These notes report only estimates from a machine-learned model of what the named methods would give, not calculations or measurements. Some random noise has been added.

[ML-estimated r2SCAN] The interfacial work of separation (both surfaces relaxed, impurity retained by the one that binds it more strongly) for a layer of Ni (001) on a substrate of β-gallia-structured Ga$_2$O$_3$ (010) with 0.77 ML of N sandwiched between them (remark: not checked against measurements) is about 0.44 J/m^2.
For the relaxed interfacial work of separation of Y$_2$SiO$_5$ (-111) covered first with Zr impurities at 2.6e14 cm⁻² and then with Ni (001) (remark: this method failed a lab check: a work of adhesion's change between two substrates), ML-estimated r2SCAN+rVV10 yields 2.1 J/m^2.
If you need the E_bind (isolated defects minus complex) for neutral pair from neutral constituents for Cu on In's site next to Sb on In's site in bixbyite In2O3 (Ia-3), ML-estimated HSE06 gives 2.4 eV.
The ML-estimated r2SCAN+rVV10 prediction for the interfacial work of separation (both surfaces relaxed, impurity retained by the one that binds it more strongly) of LaScO$_3$ (100) covered first with B at an areal density of 9.5 nm^-2 and then with Co (0001) (remark: this method failed a lab check: a work of adhesion's change between two substrates) is 1.4 J/m^2.
